Calculated results with some random noise added

monoclinic Ga2O3, nitrogen-on-oxygen substitution complexed with a magnesium-on-gallium substitution (NO–MgGa)
functional: approximate HSE06 hybrid DFT
remark: Mg_Ga–N_O(+1) is lower with its parts further apart; Mg_Ga–N_O(+1) has rearranged away from the named sites; the host may rearrange around Mg_Ga–N_O(+1)
binding energy (positive if they attract) (Mg_Ga(-1) + N_O(+2) → Mg_Ga–N_O(+1)): 0.8 eV

ordered Hf0.5Zr0.5O2 (Pc), oxygen vacancy complexed with an yttrium-on-zirconium substitution (VO–YZr), an ordered alloy
functional: approximate HSE06 hybrid DFT
transition level above valence band (-1/-3): 5.25 eV